Estimates from a network trained on simulations for real and hypothetical materials (not simulated directly)

[ML-r²SCAN] Hf9Ti3Ru12Pt8 intermetallic (Pmmm, orthorhombic): plasma frequency = 3.56 eV
[ML-r²SCAN] Zr3Ir2Sn3 intermetallic (P-62m, hexagonal): plasma frequency = 3.70 eV
[ML-r²SCAN] NbPdZn2 intermetallic (P4/nmm, tetragonal): plasma frequency = 5.12 eV
[ML-r²SCAN] Hf2Pd2Ni3 (C2/m): plasma frequency = 3.45 eV